Output of a DFT surrogate for materials that may not exist:

Q: What does ML-r2SCAN+rVV10 give for AgAuK5Na5Sb4 (R-3m)?
A: The estimated lowest direct bandgap including spin-orbit interaction is 0.92 eV.

Q: What does ML-r2SCAN+rVV10 give for KDy2Ag3Te5 (Cmcm) (remark: 4f levels left out)?
A: The bandgap pressure coefficient αP is -75 meV/GPa.

Q: What does ML-r2SCAN+rVV10 with HSE06 band edges give for Cmcm Ta3N5(110) on P-4m2 CdZnTe2(100) [zincblende (110)], fit 3?
A: The conduction band offset (Ta3N5 relative to CdZnTe2) is -0.62 eV.

Task: estimate the ML-r2SCAN+rVV10 result for F3Mg3Se (R-3).
Answer: phonon free energy at 1000 K -286 meV per atom